Approximate values from a learned model:

Formula, Space group, Method, Reflectance (450 nm) [%]
In8 Sn3 Sr3, "Cm, No. 8", ML-r2SCAN+rVV10, 67.5
Ag1 Au1 Ba2 Bi4, "Amm2, No. 38", ML-r2SCAN+rVV10, 45.4
As2 Ge1 Ir4 Si1 Sn2, "Cmmm, No. 65", ML-r2SCAN, 46.0
Cu4 La1 Y2, "I4/mmm, No. 139", ML-r2SCAN, 46.3
Cu6Ni2Pd2Au, Immm, ML-r2SCAN, 58.4
Pt2 Sc1 Sr1, "Pmn21, No. 31", ML-r2SCAN, 43.7
SrIn2Pt2, P63/mmc, ML-r2SCAN+rVV10, 44.1
La3Mg2Zn7, R-3m, ML-r2SCAN, 64.1
Ge1 Sr2 Zn3, "Fmmm, No. 69", ML-r2SCAN, 37.5
Cu1 La2 P3 Rh4, "P-4m2, No. 115", ML-r2SCAN, 47.0
Ca2 Sr1, "I4/mmm, No. 139", ML-r2SCAN, 64.7
Co1 In2 Rh2 Si3, "Amm2, No. 38", ML-r2SCAN, 46.0
Nb1 Pt1 Rh2, "C2221, No. 20", ML-r2SCAN, 65.9
SrCaLa4Y6Te4O8, P3m1, ML-r2SCAN+rVV10, 19.3
P1 Sr1 Te1, "P63/mmc, No. 194", ML-r2SCAN, 28.8
In3 P1 Sr2, "Cm, No. 8", ML-r2SCAN, 52.3
SrBi3, C2/m, ML-r2SCAN+rVV10, 58.7
Ag1 Pd2 Zn3, "P4/mmm, No. 123", ML-r2SCAN, 46.3
Co4 Ge3 Pd5 Y12 Zr3, "C2/m, No. 12", ML-r2SCAN, 47.1
B16 Pt1 Ru7, "Imm2, No. 44", ML-r2SCAN, 45.3
Al2 Pd5 Sn1, "I4/mmm, No. 139", ML-r2SCAN, 47.6
N3 Sc3 Ta1, "Cmcm, No. 63", ML-r2SCAN, 33.3
ThCu4Al8, I4/mmm, ML-r2SCAN, 65.6
Fe1 V2 Zn1, "P4/mmm, No. 123", ML-r2SCAN, 55.0
Fe1 Ir1 Zn1 Zr1, "F-43m, No. 216", ML-r2SCAN, 46.8
Ge2 Ho1 Pd7, "I4/mmm, No. 139", ML-r2SCAN, 53.7
Mg1 Te2 Y1, "Amm2, No. 38", ML-r2SCAN+rVV10, 33.4
Ca1 Th7, "Fm-3m, No. 225", ML-r2SCAN, 72.7
Ga1 Mn1 Yb1, "P-62m, No. 189", ML-r2SCAN, 50.7
Ge1 Ru5 Si2, "Immm, No. 71", ML-r2SCAN, 53.2
Mg3 Pd2 Ru1, "P-3m1, No. 164", ML-r2SCAN, 54.3
Ir1 Mn2 Pd1, "P4/mmm, No. 123", ML-r2SCAN, 62.1